Q: What does ML-r²SCAN+rVV10 give for Ge39Al19Se35Te7 glass (remark: a learned potential made the glass)?
A: The modulus of elasticity is 47.3 GPa.

Task: estimate the ML-r²SCAN+rVV10 result for In7Bi5 [Cm].
Answer: bulk modulus 40.1 GPa

Task: estimate the ML-r2SCAN meta-GGA result for PbY8O13 [R-3m].
Answer: rigidity modulus 59 GPa

Q: What does ML-r²SCAN+rVV10 give for amorphous Hf73La15Si12 oxide (remark: a learned potential made the glass)?
A: The formation energy per atom (E_form) is -3.66 eV atom⁻¹.

Q: What does ML-r2SCAN meta-GGA give for the (100) face of CeZr2N4 [Pnma]?
A: The surface energy is 1.45 J/m².

Q: What does ML-r2SCAN meta-GGA give for Rb2BaZn2(CN)8 [P4/mmm]?
A: The electron effective mass is 1.45 mₑ.

Task: estimate the ML-r²SCAN+rVV10 result for C12H9O3PSe [R3c].
Answer: hole mass 8.0 mₑ

Q: What does ML-r2SCAN meta-GGA give for La6YAg2 [C2/m]?
A: The predicted bandgap energy is 0.00 eV.

Task: estimate the ML-DD-RSH-CAM result for Ir on As's site in MgAlAsTe [P3m1] (remark: further charges may be stable).
Answer: (0/-) CTL above the VBM 1.18 eV

Task: estimate the ML-r²SCAN with HSE06 band edges result for hydrogen at an interstitial site in TiO2 [I4_1/amd] (remark: further charges may be stable).
Answer: (+/0) CTL above the VBM 3.66 eV

Q: What does ML-HSE06 hybrid DFT give for Tl2SrO2 [P63mc]?
A: The high-frequency dielectric constant ε_∞ is 5.92.

Q: What does ML-r2SCAN meta-GGA give for SnSi2O5 [I4_1/amd]?
A: The total (electronic + ionic) dielectric constant is 12.8.

Task: estimate the ML-r2SCAN meta-GGA result for 54.5Y2O3–37.4SiO2–8.1Al2O3 glass (mol%) (remark: a learned potential made the glass).
Answer: low-frequency dielectric constant 14.1

Task: estimate the ML-r²SCAN+rVV10 result for YRhIn2 [Cmcm].
Answer: rigidity modulus 32.4 GPa

Q: What does ML-r²SCAN+rVV10 give for amorphous La41Si39Hf20 oxide (remark: a learned potential made the glass)?
A: The formation energy per atom (E_form) is -3.49 eV atom⁻¹.

Q: What does ML-r2SCAN meta-GGA give for a dilute Sn solute in Fe [P63/mmc]?
A: The solution energy referenced to the solute's elemental chemical potential is 0.64 eV.

Q: What does ML-HSE06, on the structure from r²SCANh give for Dy9Cu3Ge9As4Se33 [P-1]?
A: The high-frequency dielectric constant (HSE06) is 8.2.

Task: estimate the ML-r2SCAN meta-GGA result for glassy W64Co21Zr15 (remark: a learned potential made the glass).
Answer: mass per unit volume 14.96 g/cm^3

Q: What does ML-r²SCAN+rVV10 give for BL NbCl2Br2 (SG #12) (remark: this method failed a lab check)?
A: The work of adhesion is 0.203 J/m².

Q: What does ML-r²SCAN+rVV10 with HSE06 band edges give for Bi(0001) deposited on BaO-ended cubic perovskite-type BaZrO3(001)?
A: The Schottky barrier Φ_n is 2.84 eV.

Q: What does ML-r2SCAN meta-GGA give for UZr2N3 [Pnma]?
A: The ω_p is 3.26 eV.

Q: What does ML-HSE06 with spin–orbit coupling give for InSb0.125As0.875/InP on In0.25Ga0.75Sb(001) (remark: this method failed a lab check)?
A: The E_v(InAs0.875Sb0.125) - E_v(InP) is 0.27 eV.

Q: What does ML-r²SCAN with HSE06 band edges give for Ta2Co on top of AlGaN2(0001) (remark: this method failed a lab check)?
A: The Schottky barrier Φ_n is 1.05 eV.

Q: What does ML-r2SCAN meta-GGA give for Sc7Ni2S2 [Imm2]?
A: The bulk modulus is 88 GPa.